Surrogate-model predictions

## Pbcn MgTe2O5(010) on P42/mnm TiO2(100)
estimated r2SCAN+rVV10 results
work of separation: 0.6 J m-2

## Pnma SrGd2O4(001) on F-43m BeS(110)
estimated r2SCAN+rVV10 results
work of separation: 1.2 J m-2

## tetragonal TiGa3(101) with a cubic SrTl(111) overlayer
estimated r2SCAN+rVV10 results
work of separation: 1.9 J m-2

## cubic NbN(100) with a CsCl-type PrHg(111) overlayer
estimated r2SCAN+rVV10 results
work of separation: 1.7 J m-2